Machine-learning estimates, not calculations

Q: What does ML-r2SCAN+rVV10 give for In(001) on a HfB2(10-11) substrate?
A: The work of separation is 1.85 J/m^2.

Q: What does ML-r2SCAN+rVV10 give for rhombohedral MoS2(0001) on a Rb2Se(111) substrate?
A: The work of separation is 0.26 J/m^2.